Estimates for ideal, clean interfaces

At the estimated r2SCAN+rVV10 level, P63/mmc Tm(0001)/I-42d CuAlS2(110) (remark: this method failed a lab check: work of separation) shows an interface separation energy of 2.29 J m-2.

At the estimated r2SCAN+rVV10 level, I41/amd YSi2(101)/Cc Cu2SiS3(010) (remark: this method failed a lab check: work of separation) shows an interface separation energy of 1.19 J m-2.

At the estimated r2SCAN+rVV10 level, Pnma SrNbO3(100) on I4/mcm Cr5B3(001) shows an interface separation energy of 3.02 J m-2.

According to estimated r2SCAN+rVV10, C2/m TaSb2(20-1)/Fm-3m NaF(100) (remark: this method failed a lab check: work of separation) has an interface separation energy of 0.24 J m-2.

According to estimated r2SCAN+rVV10, Ba(110) in contact with Mo-terminated rhombohedral MoB2-type MoB2(0001) (remark: this method has passed no lab check, and failed one on pairs that react) has a work of interfacial separation per unit area of 1.99 J m-2.

According to estimated r2SCAN+rVV10, Im-3m V(100)/P4/mmm CuAu(101) has an interface separation energy of 3.32 J m-2.

At the estimated r2SCAN+rVV10 level, P6422 TaSi2(10-11)/P42/nmc HfO2(100) (remark: this method failed a lab check: work of separation) shows an interface separation energy of 1.5 J m-2.

At the estimated r2SCAN+rVV10 level, K(110) in contact with orthorhombic perovskite-type CaTiO3(001) (remark: this method failed a lab check: a work of adhesion's change between two substrates) shows a work of interfacial separation per unit area of 0.65 J m-2.

At the estimated r2SCAN+rVV10 level, P6/mmm MgB2(10-11)/Fd-3m C(110) (remark: this method failed a lab check: work of separation) shows an interface separation energy of 3.35 J m-2.

According to estimated r2SCAN+rVV10, Pm-3m HoRh(110) on I4/mcm Mo5Si3(110) has an interface separation energy of 3.47 J m-2.

According to estimated r2SCAN+rVV10, P21/m TaSe3(001)/P-6m2 NbN(10-12) has an interface separation energy of 2.45 J m-2.

According to estimated r2SCAN+rVV10, P63/mmc La(0001) on Fm-3m Ir2P(110) has an interface separation energy of 3.75 J m-2.